BaZn2CaSe4 (P2/m) by ML-r2SCAN+rVV10 and r2SCAN => averaged LO-phonon energy ELO 24.0 meV